These calculated values have been blurred a little, so none is exact.

Estimated E_F − E_v at the interface for Cmcm VB(010) on Pmn21 AgCu2PS4(010) (remark: this method failed a lab check: a barrier's change between two metals on one substrate) (approximate r2SCAN+rVV10 with HSE06 band edges): about 0.69 eV.
We report the approximate r2SCAN with hybrid band edges valence-band offset ΔE_v (barrier for holes from GaN into Si0.6Pr0.4O1.8) for the interface between amorphous Si0.6Pr0.4O1.8 and GaN (remark: a learned potential made the glass; 4f levels left out) as 1.5 eV.
For a system consisting of TiNi2Ga on AlN(0001) (remark: this method failed its lab check), the approximate r2SCAN with HSE06 band edges E_F − E_v at the interface is 2.87 eV.
Note on InTe(111)/SnSe2(0001) (remark: this method failed a lab check: a barrier's change between two metals on one substrate): E_F − E_v at the interface with approximate r2SCAN+rVV10 with HSE06 band edges is about 0.9 eV.
Checked the approximate r2SCAN+rVV10 with HSE06 band edges E_F − E_v at the interface for Pd4S(110)/PbO(100) (remark: this method failed a lab check: a barrier's change between two metals on one substrate) and got 1.58 eV.
Result for CoGa(110)/hexagonal CdSe(11-20) (remark: this method failed a lab check: a barrier's change between two metals on one substrate), approximate r2SCAN+rVV10 with HSE06 band edges level, E_F − E_v at the interface: about 1.33 eV.
Density functional theory with approximate r2SCAN with HSE06 band edges puts the E_F − E_v at the interface for a MgY/β-Ga2O3(100) Schottky junction (remark: this method failed its lab check) at about 3.8 eV.
Note on a Pt7Cu/AlN(000-1) Schottky junction (remark: this method failed its lab check): E_F − E_v at the interface with approximate r2SCAN with HSE06 band edges is about 2.2 eV.
Modelling MoP(10-10)/Rb2PbCl6(100) (remark: this method failed a lab check: a barrier's change between two metals on one substrate) with approximate r2SCAN+rVV10 with HSE06 band edges, one finds that the E_F − E_v at the interface is 1.7 eV.
Evaluating the E_F − E_v at the interface for a Nb3Sb/CdSe(000-1) Schottky junction (remark: this method failed its lab check) with approximate r2SCAN with HSE06 band edges gives 1.1 eV.
The short answer is that the approximate r2SCAN+rVV10 with HSE06 band edges E_F − E_v at the interface for Pm-3m LaPd3(110) on R-3c LaAlO3(11-20) (remark: this method failed a lab check: a barrier's change between two metals on one substrate) is 3.5 eV.
Within approximate r2SCAN with HSE06 band edges, the E_F − E_v at the interface for a FeGe/AlSb(001) Schottky junction (remark: this method failed a lab check: a barrier's change between two contacts on one III–V crystal; this method failed a lab check: a barrier's change between two nitrides or other such compounds on Si or Ge) comes to about 0.3 eV.
